compound, symmetry, functional, remark, result
Y2S3 (yttrium sulfide), I4_1/amd, ML-DFT-r2SCAN, without LO-TO splitting, ω_max(Γ) 337 cm^-1
Gd3GaO6, Cmc2_1, ML-DFT-r2SCAN, -, estimated VBM–CBM gap 4.20 eV